Properties predicted by machine learning for known or invented materials

compound	theory	remark	hole barrier from the first layer into the second [eV]
MgSe0.6875S0.3125/Ga0.375In0.625As grown on InP(110)	ML-HSE06 with spin–orbit coupling	this method failed a lab check	-2.00
Sn0.125Si0.875/Sn0.0625Ge0.9375 grown on AlAs0.75Sb0.25(001)	ML-HSE06 with spin–orbit coupling	this method failed a lab check	-0.44
Al0.6875Ga0.3125As0.5Sb0.5/Zn0.25Cd0.125Mg0.625Se on InP(001)	ML-HSE06 with spin–orbit coupling	this method failed a lab check	1.66
GaAs/Ga0.875Al0.125P grown on GaP(001)	ML-HSE06 with spin–orbit coupling	this method failed a lab check	0.80
Ge0.375Si0.625/GaSb0.6875As0.3125 grown on AlAs0.55Sb0.45(001)	ML-HSE06 with spin–orbit coupling	this method failed a lab check	-0.23
In0.1875Al0.1875Ga0.625N/GaN grown on GaN(0001)	ML-HSE06 with spin–orbit coupling	this method failed a lab check	0.09
GaSb0.1875As0.8125/In0.5Al0.25Ga0.25As0.3125P0.6875 grown on GaP0.25Sb0.75(110)	ML-HSE06 with spin–orbit coupling	this method failed a lab check	0.56
GaAs/Al0.4375In0.5625As grown on AlAs0.3125P0.6875(110)	ML-HSE06 with spin–orbit coupling	this method failed a lab check	0.00
AlSb0.9375As0.0625/Ga0.625Al0.375As grown on Al0.5625Ga0.4375As(001)	ML-HSE06 with spin–orbit coupling	this method failed a lab check	0.88
AlAs0.5P0.5/In0.125Ga0.875P on In0.75Al0.25As(001)	ML-HSE06 with spin–orbit coupling	this method failed a lab check	-0.38
In0.625Al0.25Ga0.125As/In0.3125Ga0.6875As on InP(001)	ML-HSE06 with spin–orbit coupling	this method failed a lab check	-0.18
In0.9375Ga0.0625As0.1875P0.8125/InSb on AlSb(001)	ML-HSE06 with spin–orbit coupling	this method failed a lab check	-0.94
ZnTe0.6875S0.3125/Si grown on Ge(110)	ML-HSE06 with spin–orbit coupling	this method failed a lab check	-0.06
Si0.34375Ge0.625Sn0.03125/Ge0.1875Si0.8125 grown on Si0.75Ge0.25(001)	ML-HSE06 with spin–orbit coupling	this method failed a lab check	0.55
AlAs0.875Sb0.125/GaAs0.875Sb0.125 on InP(001)	ML-HSE06 with spin–orbit coupling	this method failed a lab check	-0.53
In0.8125Ga0.1875As0.1875P0.8125/GaSb grown on In0.9375Ga0.0625P(001)	ML-HSE06 with spin–orbit coupling	this method failed a lab check	-1.18
In0.8125Al0.1875As0.625P0.375/Al0.9375Ga0.0625As0.5Sb0.5 grown on InP(001)	ML-HSE06 with spin–orbit coupling	this method failed a lab check	-0.22
InSb0.0625As0.9375/In0.375Al0.4375Ga0.1875Sb grown on AlAs0.375Sb0.625(001)	ML-HSE06 with spin–orbit coupling	this method failed a lab check	-0.54
GaSb0.5As0.5/In0.6875Al0.0625Ga0.25As0.6875Sb0.3125 grown on GaAs(001)	ML-HSE06 with spin–orbit coupling	this method failed a lab check	-0.05
GaSb0.6875As0.3125/In0.25Al0.5625Ga0.1875As0.25Sb0.75 grown on GaSb(001)	ML-HSE06 with spin–orbit coupling	this method failed a lab check	0.30
Ga0.9375Al0.0625N/Al0.75In0.25N grown on AlN(0001)	ML-HSE06 with spin–orbit coupling	this method failed a lab check	0.10
In0.5Al0.5As/In0.8125Al0.1875P on GaAs0.75P0.25(001)	ML-HSE06 with spin–orbit coupling	this method failed a lab check	0.38
In0.5625Ga0.4375As0.875P0.125/AlAs grown on InP(001)	ML-HSE06 with spin–orbit coupling	this method failed a lab check	0.36
In0.25Al0.75As/Ge on InP(001)	ML-HSE06 with spin–orbit coupling	this method failed a lab check	-1.02
Al0.25In0.75P/Ge0.875Si0.125 grown on GaAs(001)	ML-HSE06 with spin–orbit coupling	this method failed a lab check	-0.95
Al0.75In0.25As/GaP0.1875As0.8125 grown on GaAs0.875P0.125(001)	ML-HSE06 with spin–orbit coupling	this method failed a lab check	-0.23
In0.5Al0.1875Ga0.3125As/GaAs grown on GaAs(001)	ML-HSE06 with spin–orbit coupling	this method failed a lab check	0.07
In0.5Ga0.5As/In0.25Ga0.75As on InP(001)	ML-HSE06 with spin–orbit coupling	this method failed a lab check	-0.09
CdSe0.3125S0.6875/GaSb0.8125As0.1875 grown on InP(001)	ML-HSE06 with spin–orbit coupling	this method failed a lab check	-1.78
Zn0.8125Hg0.1875Se/AlSb0.1875As0.8125 grown on InP(001)	ML-HSE06 with spin–orbit coupling	this method failed a lab check	-0.49
InAs/In0.125Al0.875As0.25Sb0.75 on AlAs0.375Sb0.625(001)	ML-HSE06 with spin–orbit coupling	this method failed a lab check	-0.18
ZnTe0.875S0.125/MgSe grown on GaSb(001)	ML-HSE06 with spin–orbit coupling	this method failed a lab check	1.62